Estimates, from a fitted model

For each compound: ML-estimated formation energy [eV/atom]; ML-estimated compression modulus [GPa]; ML-estimated melting point T_m [kelvin]; ML-estimated thermal conductivity [W m⁻¹ K⁻¹]; ML-estimated modulus of elasticity [gigapascals]
AgIO2F2, -0.9 27 520 0.429 26
Fe2Sb5BrO9, -1.4 44 1100 1.78 53
ScTl3, -0.24 55 1000 35.8 40
HoAgF4, -3.3 90 1200 1.41 73
VAl5, -0.18 110 1400 17.6 180
SmY2, -0.05 40 1400 8.8 53
Na2Hg3S3O10, -1.4 36 790 1.28 39
LiLaF4, -4.1 77 1200 4.14 80
Hf6CN9, -1.6 220 2300 4.23 200
NiH2Cl2O, -1.0 25 690 2.65 37
LaHCl2 (P6_3/mmc, hexagonal), -2.2 36 1100 2.89 45
CdCI6, -0.02 10 440 0.68 13
Pnma Cs0.3Rb0.7SnI3, -1.0 14 640 0.283 18
Mg(BCl4)2, -1.4 11 340 1.45 15
I41/a AgReS4, -0.30 39 970 2.01 40
Cd2ZnIn, -0.02 54 480 81 35
TiAu3, -0.33 170 1600 22.2 140
NaTe, -0.8 18 820 0.98 22
YTiAl, -0.36 76 1600 6.9 110
CrH2Br2O (Pnma, orthorhombic), -1.1 15 610 1.57 24
BiS0.05Se0.95I, -0.36 23 820 0.62 29
Ag8SnTe6, -0.17 42 1000 0.268 33
Al2Te3O12, -1.7 100 1300 9.1 180
CdIr3O, -0.23 240 1600 14.8 200
CuBr3, -0.39 12 420 1.24 17
Mo5AlGe0.5B1.5, -0.31 250 2200 15.2 320
IF, -0.9 12 350 1.21 19
CuS3Ti, -1.0 55 1200 1.44 68
TbCd6Cu6, -0.12 90 1000 42.2 100
LiNi2O2, -1.3 110 1500 17.6 130
Nb5Ir3, -0.39 260 2300 9.9 270
Ge7Os3, -0.12 180 1600 5.0 210